Estimated by a model fitted to DFT

ML-predicted HSE06 predicts that a F atom at an interstitial site beside substitutional C on the O sublattice in HfO2 in Pca21 (remark: shallow levels aren't counted) has a E(-1/-3) − E_VBM of 3.72 eV.
surrogate HSE06 predicts that Te on O's site next to Zn on Al's site in corundum (Al2O3) (remark: shallow levels aren't counted) has an energy of the +5/+4 transition above the valence band top of 0.03 eV.